Surrogate-model predictions

## Pm-3m Pd3Sn(111) on P3121 GeO2(10-10)
surrogate r²SCAN+rVV10 results
remark: this method failed a lab check: work of separation
work of separation per unit area: 1.99 J/m^2

## hexagonal Pt₂B (0001) on a rhombohedral Al₆Ge₅ (101̄1) substrate
surrogate r²SCAN+rVV10 results
remark: this method failed a lab check: work of separation
work of separation per unit area: 3.15 J/m^2

## orthorhombic MoP₂ (010) on a body-centered cubic V (110) substrate
surrogate r²SCAN+rVV10 results
work of separation per unit area: 3.96 J/m^2

## P63/mmc Ti2AlN(0001) on P4/mmm TiAl(101)
surrogate r²SCAN+rVV10 results
work of separation per unit area: 4.21 J/m^2